Estimates for ideal, clean interfaces

Q: What does estimated r2SCAN+rVV10 give for monoclinic Gd₃BiO₃(100) covered by perovskite potassium magnesium hydride (110)?
A: The work of separation is 1.26 J m-2.

Task: estimate the estimated r2SCAN+rVV10 result for rock-salt protactinium nitride (100) covered by cubic MgPd(100).
Answer: work of separation 2.89 J m-2

Task: estimate the estimated r2SCAN+rVV10 result for tetragonal tin dioxide (100) covered by 413 MAX phase AlTi₄N₃(0001) (remark: this method failed a lab check: work of separation).
Answer: work of separation 5.17 J m-2

Q: What does estimated r2SCAN+rVV10 give for Fd-3m HfMo2(110) on P63/mmc Ti2GaC(0001)?
A: The work of separation is 4.07 J m-2.

Q: What does estimated r2SCAN+rVV10 give for orthorhombic Pd₃S(001) covered by hexagonal technetium(0001)?
A: The work of separation is 3.29 J m-2.

Q: What does estimated r2SCAN+rVV10 give for cubic tin telluride (111) covered by hexagonal boron nitride (0001)?
A: The work of separation is 0.23 J m-2.

Task: estimate the estimated r2SCAN+rVV10 result for cubic sodium bromide (110) covered by tetragonal copper gallium sulfide (101).
Answer: work of separation 0.47 J m-2

Q: What does estimated r2SCAN+rVV10 give for Pnma LaYO3(100) on F-43m GaSb(110)?
A: The work of separation is 1.29 J m-2.

Q: What does estimated r2SCAN+rVV10 give for hexagonal PtSn(10-10) covered by cubic tantalum nitride (100)?
A: The work of separation is 1.4 J m-2.

Task: estimate the estimated r2SCAN+rVV10 result for Fm-3m HoTe(100) on F-43m NbRuSb(110) (remark: this method failed a lab check: work of separation).
Answer: work of separation 1.79 J m-2

Task: estimate the estimated r2SCAN+rVV10 result for hexagonal CaAgAs(10-10) covered by B2 TiRe(100) (remark: this method failed a lab check: work of separation).
Answer: work of separation 3 J m-2

Task: estimate the estimated r2SCAN+rVV10 result for cubic rubidium sulfide (110) covered by cubic Co₂MnSi(110) (remark: this method failed a lab check: work of separation).
Answer: work of separation 0.96 J m-2